Task: estimate the ML-r2SCANh result for KLi7In8S16 (I-4).
Answer: E_form -1.13 eV per atom

Q: What does ML-RPBE give for a (0001)-oriented surface of Mg14CdPt (P-3m1)?
A: The energy of adsorption of CH3 (GGA-RPBE) is 0.78 eV.

Task: estimate the ML-DFT (r2SCAN) result for RbInS2 (P-1) (remark: without LO-TO splitting).
Answer: ω_max(Γ) 343 cm^-1

Task: estimate the ML-DFT (r2SCAN) result for the crystalline MgMo–a-HfO2 interface, with 2 interfacial O atoms per nm² (remark: a learned potential made the glass).
Answer: unrelaxed W_sep 3.00 J/m2

Task: estimate the ML-DFT (r2SCAN) result for Ba3Sr6Mg (P2_1/m).
Answer: plasma energy 1.10 eV

Q: What does ML-hybrid DFT (HSE06) give for C7H12ClNO6 (P-1)?
A: The predicted electronic band gap is 4.46 eV.

Q: What does an ML model of the study of adsorption in HSE06+D4 (starting from r2SCAN's structures) give for a (10-1)-oriented surface of C16H19OP (P2_1)?
A: The HCOO adsorption energy (HSE06+D4) is -0.42 eV.

Task: estimate the ML-r2SCAN+rVV10 result for amorphous Sb22Zr78 (remark: a learned potential made the glass).
Answer: volumetric mass density 6.63 g/cm3

Q: What does ML-r2SCAN+rVV10 give for NHoC3Te2 (P4/mmm)?
A: The bulk modulus B is 36.7 GPa.

Q: What does ML-DFT (r2SCAN) give for HfSnO4 (P2/c) (temperature: 300)?
A: The lattice contribution to the thermal conductivity at room temperature (directional average, single isotope per element, r2SCAN + BTE) is 15.1 W m⁻¹ K⁻¹.

Q: What does ML-DFT (r2SCAN) give for Lu2Ru (I4/mmm)?
A: The modulus of rigidity is 45.1 GPa.

Task: estimate the ML-DFT (r2SCAN) result for a (110)-oriented surface of Sr3In24AgPd3Au (P4/mmm).
Answer: surface energy σ 0.63 J/m2

Q: What does ML-DFT (r2SCAN) give for a (101)-oriented surface of Y3Se2S2 (P2/m)?
A: The work function is 3.51 eV.

Task: estimate the ML-DFT (r2SCAN) result for Mg14AlSb (Amm2).
Answer: plasma energy 4.97 eV

Q: What does ML-HSE06 + spin-orbit coupling give for an AlAsSb (Sb fraction 0.9375)/AlGaAs (Al fraction 0.25) heterostructure, (001) orientation, at the in-plane lattice constant of InP (remark: this method failed a lab check)?
A: The VBO (AlAs0.0625Sb0.9375 − Al0.25Ga0.75As) is 0.36 eV.

Q: What does ML-r2SCAN+rVV10 give for NaIn5Se8 (I-4m2) (temperature: 300)?
A: The lattice contribution to the thermal conductivity at room temperature (directional average, single isotope per element, r2SCAN + BTE) is 1.63 W m⁻¹ K⁻¹.

Task: estimate the ML-r2SCAN with HSE06 band edges result for ScIr on CdSe(000-1) (remark: this method failed a lab check).
Answer: n-type SBH 0.09 eV

Task: estimate the ML-r2SCAN with HSE06 band edges result for a Dy_Y center in Y6WS12 (R-3) (at the allowed chemical potentials that minimize its formation energy) (remark: further charges may be stable).
Answer: formation energy with the Fermi level at midgap 0.09 eV

Task: estimate the ML-DFT (r2SCAN) result for Ru3GeO8 (P2/m) (temperature: 300).
Answer: lattice contribution to the thermal conductivity at room temperature (directional average, single isotope per element, r2SCAN + BTE) 35 W m⁻¹ K⁻¹

Q: What does ML-r2SCAN+rVV10 give for amorphous Ta74Se26 oxide (remark: a learned potential made the glass)?
A: The Young's modulus (Y) is 77 GPa.

Q: What does ML-r2SCAN+rVV10 give for amorphous K0.59Al0.41OxNy (N/(N+O) = 0.31) (remark: a learned potential made the glass)?
A: The energy of formation is -1.93 eV per atom.

Task: estimate the ML-r2SCAN+rVV10 result for a (130)-oriented surface of HfZr2S (P4_2/n).
Answer: surface energy σ 1.85 J/m2

Task: estimate the ML-DFT (r2SCAN) result for LiCa3MgZn2P3O14 (Cc).
Answer: modulus of rigidity 40.6 GPa

Q: What does ML-r2SCAN+rVV10 give for P6/mmm FeSn(0001) on Fm-3m ScSe(100) (remark: this method failed a lab check)?
A: The work of separation per unit area is 1.72 J/m2.

Q: What does ML-r2SCAN+rVV10 give for bilayer VAgAs2S6 (remark: this method failed a lab check)?
A: The separation energy per unit area is 0.288 J/m2.

Q: What does ML-DFT (r2SCAN) give for a single vanadium impurity atom in body-centered cubic W?
A: The enthalpy of solution from the pure element is -0.37 eV.

Q: What does ML-DFT (r2SCAN) give for a neutral Zr vacancy in ZrSi2 (I41/amd) (Zr-rich)?
A: The defect formation energy is 3.82 eV.

Q: What does ML-DFT (PBEsol) give for a (0001)-oriented surface of RhPt2Cu (R-3m)?
A: The surface energy σ is 1.51 J/m2.

Task: estimate the ML-DFT (r2SCAN) result for W with Ta in solid solution (700 K).
Answer: free energy of solute segregation to grain boundaries -0.20 eV

Task: estimate the ML-DFT (r2SCAN) result for a (201)-oriented surface of IrRh2 (Cmce).
Answer: work function 5.26 eV

Task: estimate the ML-DFT (r2SCAN) result for BaFeSn(PO4)2 (P-1).
Answer: mh* 23.5 mₑ

Task: estimate the ML-DFT (r2SCAN) result for SrTi5Mg4 (P4/mmm).
Answer: E_form 0.12 eV per atom